Output of a DFT surrogate for materials that may not exist.

We ran ML-HSE06 with spin–orbit coupling on the AlGaSb (Al fraction 0.75)–AlSb heterointerface on InAs(110) (remark: this method failed a lab check) and found that its Ec(second layer) - Ec(first layer) is -0.03 eV.
When Ir3In [Pm-3m] is calculated with ML-r2SCAN, the resistivity ρ at 300 K is 30.5 uOhm cm.
When Pnma NdGaO3(001) on I-42d CuInSe2(101) is calculated with ML-r2SCAN+rVV10 with HSE06 band edges (remark: 4f levels left out), the Ev(film) - Ev(substrate) is -2.77 eV.
When Fm-3m Co2MnSi(110) on R-3m RbLuS2(0001) is calculated with ML-r2SCAN+rVV10 with HSE06 band edges (remark: this method failed a lab check), the electron injection barrier is 3.01 eV.
When RuPd7Pt4 [P-3m1, trigonal] is calculated with ML-r2SCAN, the resistivity ρ at 300 K is 16.7 uOhm cm.
We ran ML-r2SCAN on a learned potential's paths on Ni migration by the interstitial mechanism in Y9Cu2Ni16Au [Pm] (path: the easiest) and found that its migration energy is 0.58 eV.
We ran ML-HSE06 with spin–orbit coupling on In0.25Ga0.75As0.6875Sb0.3125/In0.75Al0.25P on GaAs0.0625Sb0.9375(001) (remark: this method failed a lab check) and found that its Ec(second layer) - Ec(first layer) is 0.51 eV.
When In2HfO5(012) surface [P-1, triclinic] (from the bulk band edges) is calculated with ML-r2SCAN+rVV10, the E_vac − E_VBM is 7.09 eV.
We ran ML-r2SCAN+rVV10 on Zn7H7Pb4I9O31 [C2/m, monoclinic] and found that its effective mass (holes) is 4.5 m0.
When KBa3Ir6O19 [R3, rhombohedral] is calculated with ML-r2SCAN+rVV10, the heat of formation is -1.44 eV per atom.
When the (103) surface of Pd6GeBi [P4/mmm] is calculated with ML-r2SCAN, the electron work function is 4.52 eV.
We ran ML-r2SCAN on the interchange of one Hg atom and one Mn atom in HgMn2S3 [Fdd2, orthorhombic] (charge: 0) and found that its formation energy of a pair of neighbouring anti-site defects is 0.15 eV.
When LiAuCdGeS4 [Pna21] is calculated with ML-r2SCAN, the modulus of elasticity in shear is 15.3 GPa.
We ran ML-r2SCAN+rVV10 on a neutral missing tellurium atom in Cd2Pb2Te3 [C2/c, monoclinic] (at the Te-rich extreme) and found that its formation energy E_f is 2.04 eV.
When K2CaTi(C2O4)4·8H2O [I-4, tetragonal] is calculated with ML-r2SCAN+rVV10, the heat of formation is -1.42 eV per atom.
When a LaIr5/AlGaN2(000-1) Schottky contact is calculated with ML-r2SCAN, the interfacial energy γ is 0.63 J/m^2.